Surrogate-model predictions

## sapphire (Al2O3), titanium-tungsten pair (Ti_Al–W_Al)
ML-estimated hybrid DFT (HSE06) results
pair binding energy (p-type limit, EF = Ev, positive means attraction): -1.26 eV

## ferroelectric orthorhombic HfO2, boron-sodium pair (B_Hf–Na_i)
estimated hybrid DFT (HSE06) results
pair binding energy (B_Hf′′′ + Na_i^• ⇌ (B_Hf–Na_i)′′, positive means attraction): 1.8 eV